Surrogate-model predictions

With ML-estimated r²SCAN+rVV10, we obtain for a C2/m Sr$_{2}$Ru$_{3}$O$_{10}$(100)/Cmc2$_{1}$ Sr$_{2}$Nb$_{2}$O$_{7}$(010) junction (remark: this method failed a lab check: work of separation) a work of separation of 0.9 J/m². With ML-estimated r²SCAN+rVV10, we obtain for a Cmcm YGe(010)/Pnma Sr$_{2}$Sn(100) junction (remark: this method failed a lab check: work of separation) a work of separation of 0.9 J/m². Calculations on a Cmcm ZrGe$_{2}$(010)/R$\bar{3}$m BaTiF$_{6}$(10$\bar{1}$0) junction with ML-estimated r²SCAN+rVV10 (remark: this method failed a lab check: work of separation) yield a work of separation of 0.9 J/m². With ML-estimated r²SCAN+rVV10, we obtain for a Pnma SrH$_{2}$(001)/P6$_{3}$mc ZnS(0001)A junction a work of separation of 0.8 J/m². With ML-estimated r²SCAN+rVV10, we obtain for P-6m2 LiPd(10-10) on C2/m Ni3Sn4(20-1) a work of separation of 2.7 J/m². Calculations on I4mm Pb2ZrTiO6(110) [perovskite (100)] on Pnma CaZrO3(010) with ML-estimated r²SCAN+rVV10 yield a work of separation of 2.9 J/m². Calculations on an I$\bar{4}$2d CuBSe$_{2}$(110)/Cmcm Sr$_{3}$Sn$_{2}$O$_{7}$(100) junction with ML-estimated r²SCAN+rVV10 yield a work of separation of 0.4 J/m². Calculations on an Im$\bar{3}$m Cs(100)/P6$_{3}$/mmc Ti$_{2}$InN(0001) junction with ML-estimated r²SCAN+rVV10 yield a work of separation of 0.7 J/m². Calculations on Ta(110) on B-ended MgB2(10−14) (aluminium diboride structure) with ML-estimated r²SCAN+rVV10 (remark: this method has passed no lab check, and failed one on pairs that react) yield a work of separation of 3.4 J/m². Calculations on Pm-3m TbZn(110) on Cmc21 Ge2ON2(110) with ML-estimated r²SCAN+rVV10 (remark: this method failed a lab check: work of separation) yield a work of separation of 3 J/m². With ML-estimated r²SCAN+rVV10, we obtain for rutile-structured RuO$_{2}$(101) covered by Cr(110) (remark: this method has passed no lab check, and failed one on pairs that react) a work of separation of 4.5 J/m². With ML-estimated r²SCAN+rVV10, we obtain for P63/mmc Tb(0001) on Fm-3m BaF2(111) (remark: this method failed a lab check: work of separation) a work of separation of 0.5 J/m². With ML-estimated r²SCAN+rVV10, we obtain for a P6/mmm YSi$_{2}$(10$\bar{1}$1)/P4$_{3}$2$_{1}$2 Cu$_{2}$S(100) junction (remark: this method failed a lab check: work of separation) a work of separation of 1.2 J/m². With ML-estimated r²SCAN+rVV10, we obtain for a Pm$\bar{3}$m TiTc(110)/R$\bar{3}$m KErTe$_{2}$(10$\bar{1}$4) junction (remark: this method failed a lab check: work of separation) a work of separation of 1.6 J/m². With ML-estimated r²SCAN+rVV10, we obtain for a P$\bar{6}$m2 MoP(10$\bar{1}$0)/Fm$\bar{3}$m SnF$_{3}$(100) junction (remark: this method failed a lab check: work of separation) a work of separation of 0.5 J/m². With ML-estimated r²SCAN+rVV10, we obtain for R-3m LiRhO2(10-14) on P63mc CdSe(10-10) a work of separation of 0.8 J/m². Calculations on a P6$_{3}$/mmc Ru$_{2}$B$_{3}$(10$\bar{1}$2)/Fm$\bar{3}$m Al(100) junction with ML-estimated r²SCAN+rVV10 yield a work of separation of 3.9 J/m². Calculations on a P6/mmm HfB$_{2}$(10$\bar{1}$1)/Fm$\bar{3}$m HgF$_{2}$(110) junction with ML-estimated r²SCAN+rVV10 (remark: this method failed a lab check: work of separation) yield a work of separation of 3.5 J/m². With ML-estimated r²SCAN+rVV10, we obtain for a Fm$\bar{3}$m ZrC(100)/R$\bar{3}$m AgInO$_{2}$(01$\bar{1}$2) junction (remark: this method failed a lab check: work of separation) a work of separation of 2 J/m². With ML-estimated r²SCAN+rVV10, we obtain for a P6$_{3}$/mmc Ti$_{3}$AlC$_{2}$(0001)/Pn$\bar{3}$m Cu$_{2}$O(111) junction (remark: this method failed a lab check: work of separation) a work of separation of 4.4 J/m². With ML-estimated r²SCAN+rVV10, we obtain for molybdenum disilicide-structured WSi$_{2}$(101) covered by Ni(001) (remark: this method has passed no lab check, and failed one on pairs that react) a work of separation of 4.4 J/m². With ML-estimated r²SCAN+rVV10, we obtain for a P4$_{2}$/mnm RuO$_{2}$(110)/P6/mmm MgB$_{2}$(10$\bar{1}$1) junction a work of separation of 3.1 J/m². Calculations on a Pm$\bar{3}$m TmMg(100)/Pm$\bar{3}$m MgPd(100) junction with ML-estimated r²SCAN+rVV10 yield a work of separation of 3.3 J/m². Calculations on a Cmcm Hf$_{3}$AlN(001)/Fm$\bar{3}$m Ca(111) junction with ML-estimated r²SCAN+rVV10 yield a work of separation of 1.7 J/m². With ML-estimated r²SCAN+rVV10, we obtain for a Fm$\bar{3}$m InTe(100)/P$\bar{4}$m2 CdZnTe$_{2}$(112) [zincblende (110)] junction (remark: this method failed a lab check: work of separation) a work of separation of 0.3 J/m². Calculations on molybdite-structured MoO$_{3}$(100) covered by CoAl(110) with ML-estimated r²SCAN+rVV10 (remark: this method failed a lab check: a work of adhesion's change between two substrates) yield a work of separation of 1.5 J/m². Calculations on a P6$_{3}$mc Ru$_{7}$B$_{3}$(0001)/P6$_{3}$/mmc Pt$_{2}$Si$_{3}$(0001) junction with ML-estimated r²SCAN+rVV10 yield a work of separation of 4.5 J/m². With ML-estimated r²SCAN+rVV10, we obtain for P4/mmm NbRu(111) on P6/mmm ZrB2(10-11) a work of separation of 4.1 J/m². With ML-estimated r²SCAN+rVV10, we obtain for a Pm$\bar{3}$m YZn(110)/Fm$\bar{3}$m Pd(110) junction a work of separation of 4.3 J/m². Calculations on a Fm$\bar{3}$m Yb(110)/C2/c Ta$_{2}$O$_{5}$(100) junction with ML-estimated r²SCAN+rVV10 (remark: this method failed a lab check: work of separation) yield a work of separation of 1.4 J/m². With ML-estimated r²SCAN+rVV10, we obtain for an Im$\bar{3}$m Mo(110)/Cmc2$_{1}$ MoP$_{2}$(021) junction a work of separation of 3.7 J/m². With ML-estimated r²SCAN+rVV10, we obtain for a Pm$\bar{3}$m SrTl(100)/P6/mmm YSi$_{2}$(10$\bar{1}$0) junction a work of separation of 1.7 J/m².